According to ML-r²SCAN+rVV10 with HSE06 band edges, cubic C (100) on a tetragonal CuInSe$_2$ (110) substrate has a band offset VBM(C) − VBM(CuInSe$_2$) of -0.29 eV.